Surrogate-model predictions for materials that may not exist (not calculations):

Within ML-r2SCAN+D3, amorphous Ge36Sb6S46Te12 (remark: a learned potential made the glass) is found to have an estimated band gap (tail states excluded) of 1.61 eV.
Ag on the Zn site (Ag_Zn) in Ag6Zn3As4Se12 (R3) (growth conditions most conducive to defect formation) was studied in ML-r2SCAN with HSE06 band edges (remark: further charges may be stable), where its defect formation energy at mid-gap equals -0.25 eV.
Within ML-r2SCAN meta-GGA, Nb5Pt3O (P6_3/mcm) is found to have a ΔH_f of -0.94 eV atom⁻¹.
Within ML-r2SCAN+rVV10, Gd2(CN2)3(01-12) (R-3c) is found to have a γ_surf of 0.64 J m-2.